In place of calculations or measurements, all entries below give a machine-learned model's estimate of what the named method would yield. Some random noise has been added.

Estimated HSE06 predicts the incremental interstitial binding energy for interstitial F held at a vacancy decorated with two Se on adjacent substitutional sites in silicon (remark: all defects neutral) to be about 2.8 eV.
If you need the solute segregation energy (energy with the dopant at its preferred interface site less that with it in the semiconductor) for the Co_i defect at the junction of TiSi and SiGe(110) (remark: an idealized interface), estimated r2SCAN gives about -2.9 eV.
For the work of adhesion (energy per area to part the interface into relaxed surfaces, leaving the impurity where the energy is lower) of TaB(111) (CrB structure) covered first with Mg at a dose of 5.9e14 cm^-2 and then with La(111) (remark: not checked against measurements), estimated r2SCAN yields 1.94 J/m².
If you need the neutral binding energy (referenced to the two isolated neutral defects, positive if pairing is favoured) for an interstitial O atom immediately neighbouring F substituting for O in hafnon, HfSiO4, estimated HSE06 gives 4.1 eV.
At the estimated r2SCAN level, the solute segregation energy (energy with the dopant at its preferred interface site less that with it in the semiconductor) for a substitutional Sb atom at the interface of Si(001) with an overlayer of NiZn (remark: an idealized interface) is -0.5 eV.
The entry for the vacancy-centred SbV cluster in Si with interstitial Mo attached (remark: all defects neutral) records the estimated HSE06 binding energy of the added interstitial as 2.6 eV.
Using estimated HSE06, we find that the pair dissociation energy (energy needed to split the neutral pair into isolated neutral defects) for the centre in Sc2O3 resulting from the capture of interstitial Cr by a vacant Sc site is 9.45 eV.
For the nearest-neighbour configuration of Hf at a site normally held by Mo and C substituting for S in monolayer MoS2, the neutral-pair binding energy expected from estimated HSE06 is 1.0 eV.
The predicted interfacial segregation energy for substitutional In sitting between the Bi film and the Ge(001) surface (remark: an idealized interface), using estimated r2SCAN, is -0.8 eV.
The neutral-pair binding energy (positive when the pair is more stable than its separate neutral parts) for the Mn-on-Si substitution immediately neighbouring Cr at a site normally held by Si in SiGe, according to estimated HSE06, is 0.7 eV.
The binding energy (energy released when two neutral defects form a neutral pair) that estimated HSE06 assigns to Mo on the Ge sublattice adjacent to a single Hf atom replacing Ge in Ge (Fd-3m) is 1.6 eV.
For the pair dissociation energy (energy needed to split the neutral pair into isolated neutral defects) of the F-on-O substitution next to the B-on-Al substitution in rhombohedral LaAlO3, estimated HSE06 yields about 1.63 eV.
